Crystal, Space group, Theory, Energy of adsorption of CO (GGA-RPBE) [eV]
SnTe5(041) slab, "Cmcm, no. 63", ML-RPBE, 0.0